# A fitted model's guesses for possibly hypothetical materials (not simulated directly)

## LaIn0.25Lu0.75O3/CaHfO3 on SrTiO3(001)
an ML model of a dielectric-dependent hybrid+SOC results
remark: this method failed a lab check
VBO (LaIn0.25Lu0.75O3 relative to CaHfO3): 0.93 eV

## Mo2GaTlO8 in P-3m1
ML-DFT-r2SCAN results
average lattice thermal conductivity κ_L at 300 K without isotope scattering (Boltzmann transport equation, r2SCAN): 1.27 W/m·K

## Pd2Ge on 6H-SiC (000-1)
ML-DFT-r2SCAN results
specific interface energy γ_i: 1.54 J m-2

## Cu4CdZnGe2O8 in P2/c, O vacancy
ML-DD-RSH-CAM results
remark: further charges may be stable
(+1/0) CTL above the VBM: 1.25 eV

## Pt4BaGe12 in Im-3, Ge_Pt + Pt_Ge antisite pair, charge: 0
ML-DFT-r2SCAN results
formation energy of a close antisite pair: 1.39 eV

## Zn (0001)/Pb-terminated tetragonal perovskite-type PbTiO3 (100)
ML-r2SCAN+rVV10 with HSE06 band edges results
barrier height Φ_Bn: 1.26 eV

## Cd7InSnTe16Pb7 in P1, neutral Pb-site vacancy (V_Pb), μ_Pb at the Pb-rich limit
ML-DFT-r2SCAN results
energy of formation: 0.81 eV

## MnCd3Br8 in R-3m
ML-DFT-HSE06 results
estimated E_gap: 3.69 eV

## TaNa2KH6 in P-3m1
ML-DFT-r2SCAN results
m_h: 4.0 m_e

## Mg2HgGaTe3Se in Cm, Li on Hg's site
ML-DFT-HSE06 results
remark: further charges may be stable
(0/-1) CTL above the VBM: 0.15 eV

## V2SeCl in Pmm2
ML-r2SCAN+rVV10 results
ΔE_f: -1.02 eV per atom

## monolayer PbI2 on Ag(100)
ML-r2SCAN+rVV10 with HSE06 band edges results
remark: this method failed a lab check
barrier height Φ_Bn: -0.25 eV

## Fd-3m ZnGa2O4 (111)/I41/amd ZrSiO4 (100) heterojunction
ML-r2SCAN+rVV10 with HSE06 band edges results
VBO (ZnGa2O4 relative to ZrSiO4): 1.28 eV

## W2B on 3C-SiC (110)
ML-DFT-r2SCAN results
specific interface energy γ_i: 2.91 J m-2

## (10-11) magnesium titanate surface in R-3, from the bulk band edges
ML-DFT-HSE06 results
ionization energy: 8.39 eV

## BaGe on GaN (0001)
ML-r2SCAN with HSE06 band edges results
remark: this method failed a lab check
barrier height Φ_Bn: 0.37 eV

## amorphous Al0.56Y0.2Si0.17Ti0.07O1.62
ML-DFT-r2SCAN results
remark: a learned potential made the glass
formation energy: -3.24 eV per atom

## amorphous Zn0.78Hf0.16Sn0.06O1.22
ML-DFT-r2SCAN results
remark: a learned potential made the glass
low-frequency dielectric constant: 14.7

## FeCa9O10 in C2/m
ML-r2SCAN+U results
ΔE_f: -3.06 eV per atom

## MoMg3O2N2 in R3
ML-DFT-r2SCAN results
static dielectric constant κ: 17.0

## Ti2Pd3 on Ga2AsP(001)
ML-r2SCAN with HSE06 band edges results
remark: this method failed a lab check
barrier height Φ_Bn: 1.01 eV

## amorphous As20S80
ML-DFT-HSE06 results
remark: a learned potential made the glass
estimated E_g (without band tails): 2.92 eV

## amorphous Sc40La36Si24 oxide
ML-DFT-r2SCAN results
remark: a learned potential made the glass
formation energy: -3.47 eV per atom

## amorphous Hf0.94La0.06O1.97
ML-r2SCAN+rVV10 results
remark: a learned potential made the glass
mass density ρ_m: 9.30 g/cm³